ML-r2SCAN predicts that the dilute limit of Ir doping in Ni has a heat of solution from its element of 0.13 eV.

ML-r2SCAN+rVV10 with HSE06 band edges gives Im-3m Nb(110) on P-3m1 Sn2Sb2Te5(0001) (remark: this method failed a lab check) an electron barrier of -0.06 eV.

ML-r2SCAN predicts that TaY on top of a-HfO2, interfacial oxygen 7 nm⁻² (remark: a learned potential made the glass) has a unrelaxed work of separation of 3.29 J/m².

ML-r2SCAN+rVV10 with HSE06 band edges predicts that a film of monoclinic Ni3Sn4 (100) on rhombohedral NaNO3 (10-14), fit 2 (remark: this method failed a lab check) has an electron barrier of 1.12 eV.